Compound & Symmetry & Case & Theory & Direction-averaged surface stress (tensile positive) [N/m] \\
\hline
TcIn6 intermetallic & Cmcm & (001) surface & ML-r²SCAN & 0.55 \\
Pd5P (palladium phosphide) & C2/m & (112) surface & ML-r²SCAN & 2.06 \\
BaGdB3C3F & Cmce & (100) surface & ML-r²SCAN & 0.28 \\
TiGe3 (titanium germanide) & P63/mmc & (10-12) surface & ML-r²SCAN & 1.64 \\
Au2Rh2O7 (gold rhodium oxide) & Fd-3m & (331) surface & ML-r²SCAN & 0.52 \\
SrRu4As2 (strontium ruthenium arsenide) & R-3m & (10-11) surface & ML-r²SCAN & 1.21 \\
BaNiIn2 intermetallic & Cmcm & (010) surface & ML-r²SCAN & 0.54 \\
Y3ScNb2 intermetallic & C2/c & (11-1) surface & ML-r²SCAN & 0.88 \\
strontium telluride (SrTe) & Fm-3m & (111) surface & ML-r2SCAN+rVV10 & 0.01 \\
barium tetrafluoroberyllate (BaBeF4) & P21/c & (011) surface & ML-r²SCAN & 0.56 \\
ZrCa2SiC & Cmcm & (011) surface & ML-r²SCAN & 0.59 \\
SmFZn & Pnma & (001) surface & ML-r²SCAN & 0.46 \\